Estimates, from a fitted model

Recall that the ML-estimated elastic constant c44 of KBaF3 (Pm-3m) is 15.8 GPa.